Estimates for ideal, clean interfaces

crystal & theory & remark & work of interfacial separation [J m-2] \\
\hline
I4/mmm Tb2O2Te(103) on Pa-3 PtAs2(110) & surrogate r²SCAN+rVV10 & - & 0.92 \\
MgCu2(100) on WSi2(001) & surrogate r²SCAN+rVV10 & - & 2.97 \\
BaAg2(112) on YH2(110) & surrogate r²SCAN+rVV10 & - & 1.32 \\
TiB(001) on LiO(10-10) & surrogate r²SCAN+rVV10 & this method failed a lab check: work of separation & 3.54 \\